At the ML-DD-RSH-CAM level, the Cr(Sn) defect in SnSe2 (Fdd2, No. 43) (remark: further charges may be stable) shows a transition level below conduction band (0/-1) of 1.05 eV.
At the ML-DFT-r2SCAN level, Hf2Pd3Pt (P4/mmm, No. 123) shows a daylight through a 10 nm film of 27.2 %.
According to ML-r2SCAN+rVV10, Li2SnCl6 (Fm-3m) has a cohesive energy with spin-orbit coupling of 3.17 eV/atom.
At the ML-DFT-r2SCAN level, Ta4AuSi (P4/mcc, No. 124) shows an interband ε2 (5 eV) of 10.4.